Estimates, from a fitted model

# ML-estimated lattice parameter c [nm]; ML-estimated highest phonon frequency [cm⁻¹]; ML-estimated energy of formation [eV/atom]; ML-estimated nanoindentation hardness [GPa]
Nb4Si3Mo (I4/mcm, No. 140) = 0.570 460 -0.64 13.5
EuIn2N2 (P4/nmm, No. 129) = 1.142 470 -0.60 6.7
Gd(GaRu)2 (P4/nmm, No. 129) = 0.799 270 -0.52 5.0
Na4IN (P4/nmm, No. 129) = 1.372 400 -0.59 1.65
Li10IN3 (P-6m2, No. 187) = 0.752 700 -0.60 3.89
SrAl2P2 (P63/mmc, No. 194) = 1.674 440 -0.93 5.6
Ba2Li5O6 (P-31m, No. 162) = 0.746 680 -2.11 3.92
P6/mmm K3P2Pb = 1.115 290 -0.43 1.33
InMn2NbO6 (R3, No. 146) = 1.515 720 -2.32 7.2
Ba2Ag3B6O12F (P63/m, No. 176) = 0.971 1500 -2.41 4.54
P-4n2 Pd17Sn31 = 0.697 170 -0.51 3.55
Sr2ScO3F (P4/nmm, No. 129) = 1.330 660 -3.66 5.4
MnBiOTe4 (R-3m, No. 166) = 2.016 360 -0.50 1.32
BaSr3PtO6 (R-3c, No. 167) = 1.313 580 -2.53 6.4
P63/mcm Zr5GaSi3 = 0.521 390 -0.92 10.5
Cu2ZnSnS0.5Se3.5 (I-4, No. 82) = 1.142 300 -0.50 2.55
HoNi2F2 (P6/mmm, No. 191) = 0.776 400 -2.10 5.4
Cs2SnF6 (cesium hexafluorostannate) (P42/mnm, No. 136) = 0.572 570 -2.99 1.00
I41/amd Zn4Ga2N = 1.432 450 -0.05 4.06
I-42d CuIn0.7Zn0.3Se2 = 1.205 230 -0.54 2.23
SnCl (R-3m, No. 166) = 1.844 200 -0.76 0.65
I4/mmm KNaZnS2 = 1.176 340 -1.26 1.21
PtNb2Pd2 (I4/mmm, No. 139) = 1.101 230 -0.44 4.35
CaAsCu0.13Au0.87 (P63/mmc, No. 194) = 0.982 220 -0.84 2.71